Machine-learning estimates, not calculations

crystal & theory & remark & work of separation [J/m2] \\
\hline
Ti$_4$O$_5$(001) (I4/m)/Ni$_3$Se$_2$(10$\bar{1}$1) (R32) interface & ML-estimated r2SCAN+rVV10 & - & 1.63 \\
Zr$_3$GeO$_8$(101) (I$\bar{4}$2m)/As$_2$Te$_3$(100) (C2/m) interface & ML-estimated r2SCAN+rVV10 & - & 0.32 \\
Ba$_3$SnO(110) (Pm$\bar{3}$m)/YIr$_2$(110) (Fd$\bar{3}$m) interface & ML-estimated r2SCAN+rVV10 & - & 1.87 \\
In(001) (I4/mmm)/Mo$_5$Si$_3$(100) (I4/mcm) interface & ML-estimated r2SCAN+rVV10 & - & 2.73 \\
CoAl(110) (Pm$\bar{3}$m)/Y$_2$BiO$_2$(103) (I4/mmm) interface & ML-estimated r2SCAN+rVV10 & - & 1.75 \\
Os(10$\bar{1}$0) (P6$_3$/mmc)/CaSnO$_3$(010) (Pnma) interface & ML-estimated r2SCAN+rVV10 & this method failed a lab check: work of separation & 2.23 \\
TiN(001) on TaB(101) (CrB structure) & ML-estimated r2SCAN+rVV10 & this method has passed no lab check, and failed one on pairs that react & 2.11 \\
Zr(0001) on RhSi(001) (FeSi structure) & ML-estimated r2SCAN+rVV10 & this method has passed no lab check, and failed one on pairs that react & 3.97 \\